Estimates, from a fitted model

compound | ML-estimated lattice constant c [ångströms]
Mn2Ge3Te3 (R3, #146) | 11.59